Predictions of a model fitted to DFT.

Calculations on Pb3CdF8 [Pm] with ML-r2SCAN meta-GGA yield a predicted band gap of 4.45 eV.

With ML-r2SCAN meta-GGA, we obtain for a (111)-oriented surface of dizinc stannate (Zn2SnO4) [Pmc2_1] a surface energy of 1.28 J/m2.

Calculations on YRh5 deposited on 6H-SiC(0001) with ML-r2SCAN with HSE06 band edges (remark: this method failed a lab check) yield an electron barrier of 1.12 eV.

Calculations on a (111)-oriented surface of TaZr3N [Pm-3m] with ML-r2SCAN meta-GGA yield a work function of 4.38 eV.

Calculations on Ca4RuPd [C2/c] with ML-r2SCAN meta-GGA yield a plasma frequency of 2.47 eV.

Calculations on the (112) surface of ThAg4Zn2 [I4/mmm] with ML-r2SCAN meta-GGA yield a surface energy of 1.16 J/m2.

With ML-r2SCAN+rVV10 with HSE06 band edges, we obtain for Bi(0001) on Li2SiO3(100) (lithium metasilicate structure) an electron barrier of 4.09 eV.

With ML-r2SCAN meta-GGA, we obtain for HfSiP3 [Pnma] a plasma frequency of 2.99 eV.

Calculations on Ti2AlZnGe3Ir4 [I4/mmm] with ML-r2SCAN meta-GGA yield a formation energy of -0.59 eV/atom.

Calculations on SiBr4 [Pbcn] with ML-r2SCAN+rVV10 yield a shear modulus of 4.53 GPa.

With ML-HSE06 hybrid DFT, we obtain for In2TeS4 [Pmma] an electronic permittivity of 7.03.

With ML-r2SCAN meta-GGA, we obtain for a (0001)-oriented surface of LaScU4O13 [P3m1] an ionization energy of 4.14 eV.